Values estimated by a neural network (not first-principles results)

Sc2ZnPtS6 in P21/c, S vacancy by ML-r²SCAN with HSE06 band edges (remark: further charges may be stable) -> trap level Et − Ev (+/0) 0.82 eV